The ML-estimated band gap of Ag$_{2}$O$_{11}$P$_{4}$ is generally given as 5.06 electron volts.